Properties predicted by machine learning for possibly hypothetical materials

When the Cr_Ge defect in ordered Ge0.3125Si0.6875 (space group Cm, #8) is calculated with ML-r2SCAN with HSE06 band edges (remark: further charges may be stable), the (+/0) donor level below the conduction band is 1.15 eV.

We ran ML-HSE06 on the V_Al defect in Hf2Pd2AlSb (space group I-42d, #122) (remark: further charges may be stable) and found that its (+/0) donor level below the conduction band is 0.26 eV.

When Al on Ra's site in Ra2TeO4 (space group Pna21) is calculated with ML-r2SCAN with HSE06 band edges (remark: further charges may be stable), the (+/0) donor level below the conduction band is 1.43 eV.

We ran ML-HSE06 on the P_Si defect in ordered TiPtSn0.5Si0.5 (space group Pm, #6) (remark: further charges may be stable) and found that its (+/0) donor level below the conduction band is 0.07 eV.

When the Cl_S defect in ordered Zn0.5Cd0.5S (space group Pna21, #33) is calculated with ML-HSE06 (remark: further charges may be stable), the (+/0) donor level below the conduction band is 0.03 eV.

We ran ML-r2SCAN+rVV10 with HSE06 band edges on the Y_Cd defect in cadmium(II) selenide (CdSe) (space group P63mc, #186) (remark: further charges may be stable) and found that its (+/0) donor level below the conduction band is 0.01 eV.

When the F_O defect in rubidium niobate (RbNbO3) (space group P4mm, #99) is calculated with ML-r2SCAN+rVV10 with HSE06 band edges (remark: further charges may be stable), the (+/0) donor level below the conduction band is 0.10 eV.

We ran ML-DD-RSH-CAM on interstitial O in BaAcO2Br (space group I4mm) (remark: further charges may be stable) and found that its (+/0) donor level below the conduction band is 4.60 eV.

When N on S's site in FePS (space group P21/c) is calculated with ML-r2SCAN with HSE06 band edges (remark: further charges may be stable), the (+/0) donor level below the conduction band is 0.69 eV.

We ran ML-HSE06 on the I_O defect in Zr3O3N2 (space group Cm, #8) (remark: further charges may be stable) and found that its (+/0) donor level below the conduction band is 0.48 eV.

When the Nb_Th defect in BaGaThN3 (space group C2/c, #15) is calculated with ML-DD-RSH-CAM (remark: further charges may be stable), the (+/0) donor level below the conduction band is 0.68 eV.

When Cl on O's site in HfTiO4 (space group P-1) is calculated with ML-r2SCAN with HSE06 band edges (remark: further charges may be stable), the (+/0) donor level below the conduction band is 1.05 eV.